Estimates, from a fitted model

# ML-estimated modulus of elasticity [GPa]; ML-estimated highest Γ-point phonon frequency [meV]; ML-estimated thermal conductivity κ [W/mK]
MnCo2: 190 36 56
ZrPd5: 190 28 26.2
Cu2Ga0.08Ge0.92O3: 74 98 2.24
Sm2BaAl2O7: 240 91 3.16
Ti0.25Zr0.75B2: 528 100 94
ScBr2: 33 34 2.12
Pr0.7Al0.3N (space group Fm-3m, No. 225): 190 83 2.63
LuCo0.14Ni0.86Sb: 150 26 2.74
Ni0.68P0.32: 130 47 16.0
Nd2Ge2O7 (neodymium pyrogermanate): 150 100 2.21
InAuF6: 39 74 2.02
Fe0.7Ta0.3 (space group P6_3/mmc, No. 194): 280 45 10.9
H7Ta3Si7P3: 120 200 11.6
RbNd0.97Ho0.03S2: 64 31 2.16
HfZrMoC3 (space group Fm-3m, No. 225): 430 85 14.9
RuLa2: 41 21 2.54